These calculated values have been blurred a little, so none is exact

With approximate HSE06, we obtain for a Zn-for-Al substitution paired with a H interstitial defect in wurtzite AlN a (0/+1) CTL above the VBM of -0.01 eV.
Calculations on a Sc-for-Hf substitution paired with a Ti-for-Hf substitution in ordered Hf0.5Zr0.5O2 (Pc) (alloy with ordered site occupancy) with approximate HSE06 yield a (−1/0) CTL above the VBM of 0.65 eV.